Output of a DFT surrogate for materials that may not exist.

## a-Ge4Te43S53
ML-r²SCAN with HSE06's shift results
remark: a learned potential made the glass; this method failed a lab check
estimated optical band gap E_g from the Tauc plot: 0.82 eV

## a-Ge4Se96
ML-r²SCAN with HSE06's shift results
remark: a learned potential made the glass; this method failed a lab check
estimated optical band gap E_g from the Tauc plot: 1.51 eV

## amorphous Si51Ba49 oxide
ML-r²SCAN with HSE06's shift results
remark: a learned potential made the glass; this method failed a lab check
estimated optical band gap E_g from the Tauc plot: 5.80 eV

## amorphous W40Al31Ti29 oxide
ML-r²SCAN with HSE06's shift results
remark: a learned potential made the glass; this method failed a lab check
estimated optical band gap E_g from the Tauc plot: 4.15 eV